Properties predicted by machine learning for known or invented materials:

| Formula | Symmetry | System | Theory | Result |
|---|---|---|---|---|
| LaB$_2$C$_2$ | I4/mcm, tetragonal | (211)-oriented surface | ML-r²SCAN | WF 2.58 eV |
| Rb3Tl3SnCl8 | R-3m | - | ML-HSE | predicted VBM–CBM gap 3.78 eV |